Estimated by a model fitted to DFT

With ML-predicted r2SCAN+rVV10, we obtain for a Li(111) [Im-3m]/Al(100) [Fm-3m] stack a work of separation of 1.76 J/m².
With ML-predicted r2SCAN+rVV10, we obtain for P42/mnm SnO2(100) on Pnma LaScO3(001) a work of separation of 2.85 J/m².
Calculations on Fm-3m PbF2(110) on R-3c Al2O3(0001) with ML-predicted r2SCAN+rVV10 yield a work of separation of 1.68 J/m².
With ML-predicted r2SCAN+rVV10, we obtain for Fe(110) on B-ended ReB2(0001) (rhenium diboride structure) (remark: this method has passed no lab check, and failed one on pairs that react) a work of separation of 4.79 J/m².
Calculations on a NbSi2(10-10) [P6_222]/NaCl(100) [Fm-3m] stack with ML-predicted r2SCAN+rVV10 (remark: this method failed a lab check: work of separation) yield a work of separation of 0.79 J/m².
Calculations on a Nb3Se4(11-20) [P6_3/m]/LiOH(001) [P4/nmm] stack with ML-predicted r2SCAN+rVV10 (remark: this method failed a lab check: work of separation) yield a work of separation of 0.19 J/m².
With ML-predicted r2SCAN+rVV10, we obtain for Pnma Co2Si(101) on Pbcn Rh2O3(010) (remark: this method failed a lab check: work of separation) a work of separation of 3.4 J/m².
Calculations on an Ir(100) [Fm-3m]/ErSb(100) [Fm-3m] stack with ML-predicted r2SCAN+rVV10 yield a work of separation of 3.35 J/m².